Estimates for ideal, clean interfaces

formula  functional  remark  work of separation W_sep [J/m2]
Au (100) [Fm3̄m] on PdGe (011) [Pnma]  ML-estimated r²SCAN+rVV10  -  2.2
P-31c Ti3O(0001) on P63/mmc Ta2GaC(0001)  ML-estimated r²SCAN+rVV10  -  5.2
Fm-3m DyH2(111) on P21/c Ba2Bi2O5(100)  ML-estimated r²SCAN+rVV10  this method failed a lab check: work of separation  1.2
InSiTe₃ (0001) [P3̄1m] on La₂O₃ (0001) [P3̄m1]  ML-estimated r²SCAN+rVV10  -  0.5
MoB₂ (101̄1) [R3̄m] on BiSe₂ (100) [C2/m]  ML-estimated r²SCAN+rVV10  this method failed a lab check: work of separation  2.7
CuTe (001) [Pmmn] on TaO₂ (110) [P4₂/mnm]  ML-estimated r²SCAN+rVV10  -  0.5
Cu3Au(111) on GaN(10−10) (wurtzite structure)  ML-estimated r²SCAN+rVV10  this method failed its lab check  1.8
Pt₂Ge (101̄0) [P6̄2m] on NbSe₃ (001) [P2₁/m]  ML-estimated r²SCAN+rVV10  -  1.2